Surrogate-model predictions for materials that may not exist (not first-principles results).

ML-DFT-r2SCAN predicts that Mn9Al7Ni7Ir7RuPt9(001) (space group I-4m2) has a surface energy γ of 2.09 J m⁻².